Estimates, from a fitted model

ML-estimated energy gap [electron volts]:
BaSn<sub>0.72</sub>Fe<sub>0.28</sub>O<sub>3</sub> 2.55
Li<sub>0.8</sub>Tl<sub>0.2</sub>InTe<sub>2</sub> (#122) 1.39
KBa<sub>2</sub>Te<sub>7</sub>As 1.00
Cd<sub>0.1</sub>Ca<sub>0.9</sub>O 5.71
Ga0.25Al0.75Sb 1.33
As<sub>0.98</sub>InP<sub>0.02</sub> 0.40
BiAg<sub>1.75</sub>Al<sub>0.15</sub>Sb<sub>5.6</sub>Se<sub>11</sub> 0.85
Eu<sub>2</sub>GaFeSb<sub>4</sub>O<sub>12</sub> 1.74
Cs<sub>4</sub>SbAs<sub>3</sub>Se<sub>7</sub> 1.60
Rb<sub>0.94</sub>K<sub>0.06</sub>EuF<sub>3</sub> 3.04
N<sub>2</sub>H<sub>8</sub>Cd<sub>0.9</sub>Zn<sub>0.1</sub>I<sub>2</sub>Br<sub>2</sub> (#64) 3.36
ZnGeAs<sub>1.3</sub>Sb<sub>0.7</sub> 0.76
SrPd<sub>0.05</sub>Cu<sub>0.95</sub>O<sub>2</sub> (#63) 1.30
Nb<sub>2</sub>Cr<sub>3</sub>In<sub>3</sub>O<sub>14</sub> 2.49
Na<sub>2</sub>SbCuSe<sub>3</sub> 1.40
KBa<sub>6</sub>In<sub>2</sub>Se<sub>8</sub>Cl<sub>3</sub> 2.80